Estimated by a model fitted to DFT

crystal, method, remark, result
Hf2Ge(211) [I4/mcm]/Lu(0001) [P6_3/mmc] stack, ML-predicted r²SCAN+rVV10, -, ideal work of separation (W_sep) 3.02 J/m²
NbSe3(001) [P2_1/m]/Nb(110) [Im-3m] stack, ML-predicted r²SCAN+rVV10, -, ideal work of separation (W_sep) 2.95 J/m²
Fd-3m LiGa(111) on Fm-3m ScB12(100), ML-predicted r²SCAN+rVV10, -, ideal work of separation (W_sep) 2.19 J/m²
In(101) on matlockite-structured LaOBr(001), ML-predicted r²SCAN+rVV10, this method failed a lab check: a work of adhesion's change between two substrates, separation work 0.25 J/m²
P6/mmm YCu5(11-21) on I4/mmm SrGa4(101), ML-predicted r²SCAN+rVV10, -, ideal work of separation (W_sep) 2.62 J/m²
Fm-3m VN(100) on C2/m AlNbO4(001), ML-predicted r²SCAN+rVV10, this method failed a lab check: work of separation, ideal work of separation (W_sep) 0.96 J/m²
MoS2(0001) [R3m]/Li3Sb(111) [Fm-3m] stack, ML-predicted r²SCAN+rVV10, -, ideal work of separation (W_sep) 0.54 J/m²
Mo(110) [Im-3m]/NbBO4(110) [I4_1/amd] stack, ML-predicted r²SCAN+rVV10, this method failed a lab check: work of separation, ideal work of separation (W_sep) 2.49 J/m²